# Predictions of a model fitted to DFT for real and hypothetical materials (not simulated directly)

At the ML-r2SCAN+rVV10 level, the (110) facet of Al3YN4 in P42/mcm shows an ionization potential of 4.08 eV. At the ML-DFT (r2SCAN) level, the AuGa2/GaN(10-10) interface shows an energy per unit interface area of 1.20 J/m². At the ML-DFT (r2SCAN) level, Ba2TaBi7S6O9 in Cm shows a formation energy from the elements of -1.56 eV/atom. At the ML-DFT (r2SCAN) level, the (100) facet of ZnNa2GeS4 in Pna21 shows a γ_surf of 0.32 J/m². At the ML-r2SCAN+rVV10 level, amorphous zirconium barium oxynitride (Ba/(Zr+Ba) = 0.12, N/(N+O) = 0.41) (remark: a learned potential made the glass) shows a density of 5.48 g/cm3. According to ML-r2SCAN+rVV10, hafnium molybdate in C2/m has a static k value of 15.6. According to ML-r2SCAN+rVV10, W(110) on a TaSi2(0001) substrate (remark: this method failed a lab check) has a reversible work per unit area to separate the interface into two free surfaces of 5.44 J/m². According to ML-r2SCAN+rVV10, the (011) facet of SrPdC2O6 in P-1 has an ionization potential of 5.82 eV. At the ML-DFT (r2SCAN) level, AlCu2Pu2 in P4/mbm shows a Drude plasma frequency of 2.13 eV. According to ML-hybrid DFT (HSE06), a Se-site vacancy (VSe) in AlGe2Se in P-3m1 (remark: further charges may be stable) has a (+/0) charge transition level above the VBM of 0.07 eV. According to ML-DFT (PBEsol), Mg3GePo4 in Pm-3m has a bulk resistivity at room temperature of 48 μΩ cm. At the ML-hybrid DFT (HSE06) level, BaSb2B2O7 in R32 shows an electronic contribution to the dielectric constant of 3.73.